Predictions of a model fitted to DFT for known or invented materials (not calculations):

We ran ML-r2SCAN+U on Mn7In3Ge7Te7MoO49 [R3] and found that its electron band mass is 1.6 m_0.
When beryllium silicon nitride [Pna21] is calculated with ML-r2SCAN+rVV10, the electron band mass is 0.5 m_0.
When SrLa4Ti4O15 [P3c1] is calculated with ML-r²SCAN, the electron band mass is 3 m_0.
When YSc3C2S2 [P3m1] is calculated with ML-r²SCAN, the electron band mass is 0.3 m_0.